Estimated by a model fitted to DFT

We ran surrogate DFT-HSE06 on a H interstitial defect complexed with a Li interstitial defect in monoclinic hafnium dioxide (#14) and found that its binding energy ((H_i-Li_i)[0] formed from H_i[1-] + Li_i[1+], energy released on pairing) is 0.6 eV.